Rough figures, taken from calculations and perturbed at random

| compound | symmetry | system | method | remark | result |
|---|---|---|---|---|---|
| CuAu-I ordered InGaAs2 | P-4m2 | S on As's site next to interstitial H, an ordered alloy | approximate HSE06 | - | location of ε(+2/0) above the valence band edge 0.75 eV |
| cubic In2O3 | - | first-neighbour pair formed by the H interstitial and the W_In substitutional defect | approximate HSE06 | at or just beyond a band edge in HSE06 | transition level above valence band (+3/+1) 3.66 eV |
| c-BN | - | interstitial H beside a missing N atom | approximate HSE06 | v_N–H_i can rearrange into a lower defect | transition level above valence band (+1/0) 3.18 eV |
| diamond | - | S replacing a C atom paired with a Si atom occupying a C site | approximate HSE06 | - | thermodynamic +2/+1 level above the valence band 2.63 eV |
| α-Al2O3 | - | N on O's site next to N on O's site | approximate HSE06 | - | thermodynamic charge transition level (-1/-2) from the valence band 3.38 eV |
| rhombohedral LaAlO3 | - | Mg on Al's site next to a vacancy of O | approximate HSE06 | - | transition level above valence band (+2/+1) -0.06 eV |
| β-Ga2O3 | C2/m | S at an O site next to a Li_i interstitial | approximate HSE06 | S_O–Li_i(+5) may not be converged | (+5/+3) level measured from the valence band maximum 1.24 eV |
| hexagonal La2O3 | P-3m1 | empty O lattice site in the first coordination shell of the La vacancy | approximate HSE06 | the host may rearrange around v_La–v_O(+2); a lower state of v_La–v_O(+2) may be missing; the host may rearrange around v_La–v_O(+1) | +2/+1 level, VBM-referenced 0.65 eV |
| monoclinic HfO2 | - | one W atom in place of a host Hf atom with one Si atom in place of a host Hf atom as its nearest neighbour | approximate HSE06 | - | thermodynamic +3/+2 level above the valence band 0.58 eV |
| cubic Y2O3 | Ia-3 | N replacing an O atom | approximate HSE06 | - | transition level above valence band (0/-1) 2.09 eV |
| beta-Si3N4 | P63/m | B at a site normally held by Si and substitutional Al on the Si site side by side | approximate HSE06 | - | transition level for -1/-2 relative to the VBM 1.28 eV |